# Machine-learning estimates for known or invented materials (not first-principles results)

## interface between Pt3Sn(111) and YF3(010)
ML-r²SCAN+rVV10 with HSE06 band edges results
electron Schottky barrier: 4.38 eV

## monoclinic As2 Au5 Ti2 (No. 7), (100) slab
ML-r²SCAN+rVV10 results
vacuum work function: 4.82 eV

## amorphous SiO2–HfO2 dielectric stack incorporating a layer of Sr–Dy–O with cation fractions of 75% Sr and 25% Dy
ML-r2SCAN results
remark: a learned potential made the glass; this method failed a lab check; the HfO2 is largely crystalline
threshold-voltage change (ΔVTH): -1.004 V

## orthorhombic As1 Ba2 P1 Sr1 (No. 51)
ML-HSE06 results
estimated band gap: 1.06 eV

## amorphous Zr51P25Mg24 oxide
ML-r²SCAN+rVV10 results
remark: a learned potential made the glass
formation energy: -3.24 eV atom⁻¹

## trigonal Cu1 Li1 Mn2 (No. 162)
ML-r2SCAN results
estimated band gap: 0.00 eV

## Fe4Al11 (R-3m), Al and Fe on each other's sites, charge: 0
ML-r2SCAN results
formation energy of a close antisite pair: 1.18 eV

## monoclinic Bi1 Ga7 Nb8 O32 (No. 8)
ML-r2SCAN results
high-frequency dielectric constant ε∞ (r2SCAN): 4.58

## NaLaMgH6 (P3), (01-13) surface
ML-r2SCAN results
surface energy: 0.57 J/m^2

## monoclinic As2 Na8 S1 (No. 12)
ML-r2SCAN results
total (electronic + ionic) dielectric constant: 15.5

## P41212 SiO2(101) on P-3m1 Ge2Sb2Te5(0001)
ML-r²SCAN+rVV10 with HSE06 band edges results
valence band offset Ev(SiO2) − Ev(Ge2Sb2Te5): -4.13 eV

## monoclinic MoO2(010)/rhombohedral CaGa2As2(10-14) stack
ML-r²SCAN+rVV10 results
remark: this method failed a lab check
interface separation energy: 1.02 J/m^2

## tetragonal Cd1 Mg2 Te5 Zn2 (No. 119), F_{Te}, in the growth that favours it most
ML-r²SCAN+rVV10 with HSE06 band edges results
remark: further charges may be stable
formation energy ΔEf with the Fermi level at the center of the bandgap: 1.79 eV

## orthorhombic Ca1 N4 Nb2 (No. 63), (130) slab
ML-r²SCAN+rVV10 results
VBM depth below vacuum: 4.15 eV

## Ba2ScGaSe5 (C2/m)
ML-r²SCAN+rVV10 results
mh*: 0.87 m₀

## Ni–Zn–P glass (45 at.% Ni, 21 at.% Zn and 34 at.% P)
ML-r2SCAN results
remark: a learned potential made the glass
material density: 6.51 g/cm³

## tetragonal Ni4 Re3 (No. 139)
ML-r2SCAN results
free-carrier plasma frequency: 4.24 eV

## Zn3Sn electrode on a-HfO2
ML-r2SCAN results
remark: a learned potential made the glass
work per unit area to separate the interface without relaxation: 0.68 J/m^2

## Nb3Ga/Si(110) Schottky junction
ML-r2SCAN results
interfacial energy per unit area (γ_int): 0.14 J/m^2

## Si–As–Te–Se glass (12 at.% Si, 19 at.% As, 43 at.% Te and 26 at.% Se)
ML-r²SCAN+D3 results
remark: a learned potential made the glass
estimated band gap (tail states excluded): 1.30 eV

## Hf3TcB4Ru7 (I-4), neutral Ru vacancy, Ru-rich
ML-r2SCAN results
defect formation energy: 1.95 eV

## VPtCS5 (C2/m)
ML-r2SCAN results
free-carrier plasma frequency: 1.48 eV

## orthorhombic C2 Hf1 O6 (No. 45), (100) slab
an ML model of the study of adsorption in HSE06 (starting from r²SCAN's structures) results
HSE06-calculated hydrogen adsorption energy ΔE_H: 0.94 eV

## tetragonal XeF2(101) on tetragonal BaTiO3(110)
ML-r²SCAN+rVV10 with HSE06 band edges results
valence band offset Ev(XeF2) − Ev(BaTiO3): -1.15 eV

## Al-Zr-O-N glass (cation ratio Al:Zr = 90:10, N/(N+O) = 0.33)
ML-r²SCAN+rVV10 results
remark: a learned potential made the glass
formation energy: -2.59 eV atom⁻¹

## triclinic B2 Ca1 Mn1 O6 (No. 2)
ML-r²SCAN+U results
remark: without LO-TO splitting
top zone-centre optical mode: 1299 1/cm

## orthorhombic Al1 Cd1 Ga2 N4 (No. 31), (010) slab
ML-r2SCAN results
adsorption energy E_ads of N at the r2SCAN level: 1.54 eV

## hexagonal NbSe2(0001)/cubic CdSe(110) stack
ML-r²SCAN+rVV10 results
remark: this method failed a lab check
interface separation energy: 0.24 J/m^2

## LaPt2Ga4 (P42/mnm)
ML-r2SCAN results
shear modulus of elasticity: 37.8 GPa

## hexagonal Co1 Ga1 O3 (No. 194)
ML-G0W0 with spin-orbit coupling results
estimated band gap: 2.90 eV

## triclinic Nb1 O5 Y2 (No. 2), V_{Nb}
ML-r²SCAN with HSE06 band edges results
remark: further charges may be stable
trap level Et − Ev (+/0): 0.45 eV

## interface of β-(Al0.375Ga0.625)2O3 with β-Al1.25In0.25Ga0.5O3, strained to β-Al1.25Ga0.75O3 (010)
an ML model of a dielectric-dependent hybrid + SOC results
remark: this method failed a lab check
conduction band offset Ec(β-Al1.25In0.25Ga0.5O3) − Ec(β-Al0.75Ga1.25O3): -0.11 eV